ML-r²SCAN gives intermetallic BaSr7Ni14Pt7 (space group I4mm) a resistivity times mean free path along best axis of 25.7 ×10⁻¹⁶ Ω m².